Learned estimates of DFT results for real and hypothetical materials (not simulated directly).

formula & theory & remark & Schottky barrier height for electrons [eV] \\
\hline
V$_{3}$Ge/GaSb(100) & ML-r2SCAN with HSE06 band edges & this method failed a lab check & 0.50 \\
Ti$_{2}$Pd/Ge(111) & ML-r2SCAN with HSE06 band edges & this method failed a lab check & 0.47 \\
Ni$_{3}$Ge/H-terminated diamond(111) & ML-r2SCAN with HSE06 band edges & this method failed a lab check & 4.79 \\
LaPt2 on CdSe(0001) & ML-r2SCAN with HSE06 band edges & this method failed a lab check & -0.53 \\
HfRu/InGaAs$_{2}$(001) & ML-r2SCAN with HSE06 band edges & this method failed a lab check & -0.12 \\
Pb on H-terminated diamond(001) & ML-r2SCAN with HSE06 band edges & this method failed a lab check & 4.91 \\
TiAl/diamond(110) & ML-r2SCAN with HSE06 band edges & this method failed a lab check & 4.37 \\
WNi$_{4}$/β-Ga$_{2}$O$_{3}$(010) & ML-r2SCAN with HSE06 band edges & this method failed a lab check & 0.76 \\
ZrC/Ge(110) & ML-r2SCAN with HSE06 band edges & this method failed a lab check & 0.50 \\
CrB/InAlP$_{2}$(110) & ML-r2SCAN with HSE06 band edges & this method failed a lab check & 0.90 \\
Mn$_{5}$Si$_{3}$/GaSb(110) & ML-r2SCAN with HSE06 band edges & this method failed a lab check & 0.26 \\
LaC$_{2}$/Si(100), with segregated W & ML-r2SCAN with HSE06 band edges & this method failed a lab check & 0.31 \\
YIn3 on Ga2AsSb(001) & ML-r2SCAN with HSE06 band edges & this method failed a lab check & -0.17 \\
LaSi/6H-SiC(000$\bar{1}$) & ML-r2SCAN with HSE06 band edges & this method failed a lab check & 1.83 \\
WIr3 on β-Ga2O3(-201) & ML-r2SCAN with HSE06 band edges & this method failed a lab check & 0.68 \\
ErGa$_{2}$/AlGaN$_{2}$(10$\bar{1}$0) & ML-r2SCAN with HSE06 band edges & this method failed a lab check; 4f levels left out & 1.64 \\